# Output of a DFT surrogate (not calculations)

ML-r2SCAN predicts that Ta14WMo (P4/mmm) has a resistivity at 300 K of 15.1 μΩ cm.